Approximate values: calculated results with some random noise added.

The predicted ΔEm for 3D migration for migration of the Pt interstitial in ZnTe (q = 0), using approximate hybrid DFT (HSE06), is about 0.08 eV.
Approximate DFT (r2SCAN) | Ge migration by the vacancy mechanism in SiC (P63mc, 4H, on Si's site, paired with a vacancy of Si, charge -2, unpaired electrons: 2) | migration barrier in the (0 0 1) plane | 3.29 eV
We report the approximate DFT (r2SCAN) ΔEm for 3D migration for Ni-vacancy-assisted migration of Ni-site Ru in NiSi2 (Fm-3m, fluorite-type) (remark: The final single points moved r2SCAN's barrier by +0.33 eV, so it depends on the k-points, or on which electronic state a run finds; In r2SCAN the search met a form with two or more host atoms on other elements' sites, 2.3 eV under the path's top; The r2SCAN search in 96 sites also met a path whose top is at only about 3.0 eV) as about 4.41 eV.
At the approximate DFT (r2SCAN) level, the [0 1 0] migration barrier for H migration by the interstitial mechanism in InGaZnO4 (P2/m, ordered crystalline, charge +1) is 0.34 eV.
Approximate DFT (r2SCAN) predicts the ΔEm for 3D migration for migration of the Sb interstitial in ZnTe (q = +1) to be about 0.4 eV.
In this work, the ΔEm for 3D migration for migration of the As interstitial in LiTaO3 (R3c, rhombohedral, q = +3) at the approximate DFT (r2SCAN) level is about 2.80 eV.
At the approximate DFT (r2SCAN) level, the migration barrier in the (0 0 1) plane for Y migration by the vacancy mechanism in GaN (P63mc, wurtzite, on Ga's site, paired with a vacancy of Ga, charge -3) is about 2.49 eV.
